# Approximate values from a learned model for possibly hypothetical materials

With ML-r2SCAN+U and HSE06, we obtain for NiFe<sub>2</sub>F<sub>8</sub> in No. 44 a static relative permittivity of 7.1. Calculations on cobalt sulfate in No. 152 with ML-r2SCAN+U yield a static relative permittivity of 5.74. With ML-PBEsol+U, we obtain for SrIn<sub>2</sub>GeO<sub>6</sub> in No. 2 a static relative permittivity of 10.7. Calculations on KV3Cr3Br3O14 in P2/c with ML-DFT (r2SCAN) yield a static relative permittivity of 10.8. With ML-HSEsol, we obtain for Sr<sub>2</sub>CdO<sub>2</sub>I<sub>2</sub> in No. 12 a static relative permittivity of 10.7. With ML-PBE0, we obtain for lead metastannate in No. 148 a static relative permittivity of 10.3. With ML-r2SCAN+U and HSE06, we obtain for manganese sulfite in No. 148 a static relative permittivity of 8.4. Calculations on Li<sub>4</sub>MnFe<sub>2</sub>AuO<sub>8</sub> in No. 74 with ML-r2SCAN+U, with HSE06's ε∞ yield a static relative permittivity of 15.0.